These calculated values have been blurred a little, so none is exact

* ZnSe (zinc(II) selenide) [F4̄3m, No. 216], W hopping between interstitial positions, zinc-blende, +3 charge state, unpaired electrons: 3: approximate HSE06 ΔEm for 3D migration 1.34 eV
* ZnO (zinc(II) oxide) [P6₃mc, No. 186], La hopping between interstitial positions, wurtzite, +3 charge state: approximate r²SCAN (remark: In r2SCAN a form with the displaced host atom further from the guest, or the host further rearranged, lies up to 0.5 eV below the lowest compact form) ΔEm for 3D migration 1.08 eV
* SiC (silicon carbide) [P6₃mc, No. 186], N hopping between interstitial positions, 4H, neutral, unpaired electrons: 1: approximate r²SCAN (0 0 1) in-plane migration barrier 2.47 eV
* Al₂O₃ (aluminium oxide) [R3̄c, No. 167], migration of the S_{O}–V_{O} pair, corundum, +2 charge state: approximate HSE06 ΔEm for 3D migration 2.28 eV